Estimates from a network trained on simulations for possibly hypothetical materials:

ML-HSE06+SOC run on In₀.₃₁₂₅Ga₀.₆₈₇₅As₀.₂₅Sb₀.₇₅/Zn₀.₁₈₇₅Cd₀.₆₂₅Mg₀.₁₈₇₅Se interface on a (001) GaSb substrate (remark: this method failed a lab check) finished: hole barrier from the first layer into the second layer = 1.5 eV
ML-HSE06+SOC run on Cd₀.₅Zn₀.₅S/In₀.₁₂₅Ga₀.₈₇₅P₀.₈₁₂₅Sb₀.₁₈₇₅ interface on a (110) GaAs substrate (remark: this method failed a lab check) finished: hole barrier from the first layer into the second layer = -1.5 eV
ML-HSE06+SOC run on GaSb₀.₆₈₇₅As₀.₃₁₂₅/AlSb₀.₅As₀.₅ interface on a (001) InP substrate (remark: this method failed a lab check) finished: hole barrier from the first layer into the second layer = 0.7 eV
ML-HSE06+SOC run on In₀.₉₃₇₅Ga₀.₀₆₂₅As₀.₃₇₅P₀.₆₂₅/GaP interface on a (001) Al₀.₈₁₂₅Ga₀.₁₈₇₅P substrate (remark: this method failed a lab check) finished: hole barrier from the first layer into the second layer = 0.6 eV
ML-HSE06+SOC run on GaSb₀.₃₁₂₅As₀.₆₈₇₅/AlAs interface on a (001) InP substrate (remark: this method failed a lab check) finished: hole barrier from the first layer into the second layer = 0.8 eV
ML-HSE06+SOC run on Al₀.₂₅Ga₀.₇₅As₀.₇₅P₀.₂₅/In₀.₁₈₇₅Al₀.₄₃₇₅Ga₀.₃₇₅As₀.₈₁₂₅P₀.₁₈₇₅ interface on a (001) GaAs substrate (remark: this method failed a lab check) finished: hole barrier from the first layer into the second layer = 0.1 eV
ML-HSE06+SOC run on In₀.₆₂₅Ga₀.₃₇₅As₀.₆₈₇₅P₀.₃₁₂₅/Ga₀.₁₈₇₅Al₀.₈₁₂₅Sb interface on a (001) GaSb substrate (remark: this method failed a lab check) finished: hole barrier from the first layer into the second layer = -0.2 eV
ML-HSE06+SOC run on Ga₀.₁₈₇₅In₀.₈₁₂₅As/Al₀.₁₈₇₅In₀.₈₁₂₅P interface on a (110) GaAs substrate (remark: this method failed a lab check) finished: hole barrier from the first layer into the second layer = 0.7 eV
ML-HSE06+SOC run on In0.8125Al0.125Ga0.0625Sb/InSb on Zn0.1875Cd0.8125Te(001) (remark: this method failed a lab check) finished: hole barrier from the first layer into the second layer = -0.1 eV
ML-HSE06+SOC run on In₀.₅Al₀.₅As₀.₇₅Sb₀.₂₅/In₀.₁₈₇₅Al₀.₅₆₂₅Ga₀.₂₅As₀.₅₆₂₅Sb₀.₄₃₇₅ interface on a (110) In₀.₈₁₂₅Ga₀.₁₈₇₅As substrate (remark: this method failed a lab check) finished: hole barrier from the first layer into the second layer = -0.1 eV
ML-HSE06+SOC run on Ga₀.₄₃₇₅In₀.₅₆₂₅P/GaP₀.₃₁₂₅As₀.₆₈₇₅ interface on a (001) GaAs substrate (remark: this method failed a lab check) finished: hole barrier from the first layer into the second layer = -0.4 eV
ML-HSE06+SOC run on Al₀.₂₅Ga₀.₇₅As₀.₇₅Sb₀.₂₅/GaP₀.₅₆₂₅As₀.₄₃₇₅ interface on a (001) In₀.₁₈₇₅Al₀.₈₁₂₅As substrate (remark: this method failed a lab check) finished: hole barrier from the first layer into the second layer = 0.2 eV
ML-HSE06+SOC run on Al₀.₁₂₅In₀.₈₇₅As/In₀.₆₂₅Al₀.₃₇₅As₀.₇₅Sb₀.₂₅ interface on a (110) GaSb substrate (remark: this method failed a lab check) finished: hole barrier from the first layer into the second layer = -0.1 eV
ML-HSE06+SOC run on Zn₀.₂₅Mg₀.₇₅S₀.₇₅Se₀.₂₅/GaAs interface on a (110) Ge substrate (remark: this method failed a lab check) finished: hole barrier from the first layer into the second layer = -2.1 eV
ML-HSE06+SOC run on Ga₀.₈₁₂₅In₀.₁₈₇₅As/Ga₀.₁₈₇₅Al₀.₈₁₂₅P interface on a (001) GaAs substrate (remark: this method failed a lab check) finished: hole barrier from the first layer into the second layer = 0.9 eV
ML-HSE06+SOC run on In0.9375Ga0.0625As/In0.125Al0.5625Ga0.3125As0.5Sb0.5 on GaSb(001) (remark: this method failed a lab check) finished: hole barrier from the first layer into the second layer = -0.2 eV